Machine-learning estimates, not calculations

ML-predicted r²SCAN+rVV10 predicts that Co₂MnSi(110) on an YGe(111) substrate has a work of separation (WoS) of 2.65 J m-2.
ML-predicted r²SCAN+rVV10 gives Nb₃Au(110) on a ThRh₃(110) substrate a work of separation (WoS) of 5.56 J m-2.
ML-predicted r²SCAN+rVV10 predicts that MnPt(101) on a Nb₂GaC(0001) substrate has a work of separation (WoS) of 4.51 J m-2.
ML-predicted r²SCAN+rVV10 gives Fm-3m LiI(110) on Cmcm InVO4(010) a work of separation (WoS) of 1.15 J m-2.
ML-predicted r²SCAN+rVV10 gives Ba(110) on HfO2(101) (tetragonal zirconia structure) (remark: this method failed a lab check: a work of adhesion's change between two substrates) an interfacial cleavage energy of 1.01 J m-2.
ML-predicted r²SCAN+rVV10 gives Ni₂B(110) on a Cu₂CdSiTe₄(110) substrate (remark: this method failed a lab check: work of separation) a work of separation (WoS) of 2.21 J m-2.
ML-predicted r²SCAN+rVV10 predicts that Ca(111) on a Sr₃Ti₂O₇(001) substrate (remark: this method failed a lab check: work of separation) has a work of separation (WoS) of 0.93 J m-2.
ML-predicted r²SCAN+rVV10 predicts that NbGa₃(101) on a NdCd(100) substrate has a work of separation (WoS) of 2.98 J m-2.
ML-predicted r²SCAN+rVV10 predicts that AcH₂(110) on an Au(110) substrate has a work of separation (WoS) of 2.24 J m-2.
ML-predicted r²SCAN+rVV10 gives YIr₂(100) on an YP(100) substrate a work of separation (WoS) of 2.22 J m-2.
ML-predicted r²SCAN+rVV10 gives Al(001) bonded to bixbyite-type Y₂O₃(110) (remark: this method failed a lab check: a work of adhesion's change between two substrates) an interfacial cleavage energy of 1.27 J m-2.
ML-predicted r²SCAN+rVV10 predicts that Ca(001) bonded to CrB-type VB(101) (remark: this method has passed no lab check, and failed one on pairs that react) has an interfacial cleavage energy of 2.22 J m-2.
ML-predicted r²SCAN+rVV10 predicts that ZnAl₂O₄(110) on a Pb₂ZrTiO₆(100) [perovskite (110)] substrate has a work of separation (WoS) of 2.97 J m-2.
ML-predicted r²SCAN+rVV10 predicts that NiSi(011) on a Lu(101̄1) substrate has a work of separation (WoS) of 3.65 J m-2.
ML-predicted r²SCAN+rVV10 predicts that P63/mmc Zn(0001) on Pbcn Mo2C(101) has a work of separation (WoS) of 2.91 J m-2.
ML-predicted r²SCAN+rVV10 predicts that TiAl(001) on a TaVO₅(100) substrate (remark: this method failed a lab check: work of separation) has a work of separation (WoS) of 3.07 J m-2.
ML-predicted r²SCAN+rVV10 predicts that Ta(110) on a Zr₂InN(0001) substrate has a work of separation (WoS) of 4.22 J m-2.
ML-predicted r²SCAN+rVV10 predicts that Pd₄Se(100) on a ZnSe(110) substrate (remark: this method failed a lab check: work of separation) has a work of separation (WoS) of 1.53 J m-2.
ML-predicted r²SCAN+rVV10 gives Ti₂GaC(0001) on a SmSI(0001) substrate (remark: this method failed a lab check: work of separation) a work of separation (WoS) of 1.15 J m-2.
ML-predicted r²SCAN+rVV10 gives AlInN₂(100) [wurtzite (11-20)] on a CaCN₂(011̄2) substrate a work of separation (WoS) of 0.97 J m-2.
ML-predicted r²SCAN+rVV10 predicts that P6/mmm LaCu2(10-11) on Fd-3m YRh2(100) has a work of separation (WoS) of 2.96 J m-2.
ML-predicted r²SCAN+rVV10 predicts that hexagonal NbN(101̄0) on a CuAu₃(111) substrate has a work of separation (WoS) of 1.31 J m-2.
ML-predicted r²SCAN+rVV10 predicts that Ir(001) on Mo5Si3(101) (W5Si3 structure) (remark: this method has passed no lab check, and failed one on pairs that react) has an interfacial cleavage energy of 5.45 J m-2.
ML-predicted r²SCAN+rVV10 predicts that LaTaO₄(100) on a Rb₂Se(110) substrate has a work of separation (WoS) of 0.93 J m-2.
ML-predicted r²SCAN+rVV10 gives MgB₂(0001) on a PrMg₂(111) substrate a work of separation (WoS) of 4.07 J m-2.
ML-predicted r²SCAN+rVV10 gives NdCd(100) on a Ge(100) substrate (remark: this method failed a lab check: work of separation) a work of separation (WoS) of 3.24 J m-2.
ML-predicted r²SCAN+rVV10 predicts that Pm-3n Nb3Sn(100) on I4/mmm TiAl3(112) has a work of separation (WoS) of 3.38 J m-2.
ML-predicted r²SCAN+rVV10 gives ScSe(100) on a MgSe(100) substrate (remark: this method failed a lab check: work of separation) a work of separation (WoS) of 1.08 J m-2.
ML-predicted r²SCAN+rVV10 predicts that RuAl₂(001) on a ZnSe(111)A substrate has a work of separation (WoS) of 1.16 J m-2.
ML-predicted r²SCAN+rVV10 predicts that Cr₂AlC(0001) on a SrH₂(100) substrate (remark: this method failed a lab check: work of separation) has a work of separation (WoS) of 2.01 J m-2.
ML-predicted r²SCAN+rVV10 gives Fe(100) on a PtAl(111) substrate a work of separation (WoS) of 3.19 J m-2.
ML-predicted r²SCAN+rVV10 gives YCu₅(0001) on a SrCl₂(111) substrate (remark: this method failed a lab check: work of separation) a work of separation (WoS) of 0.78 J m-2.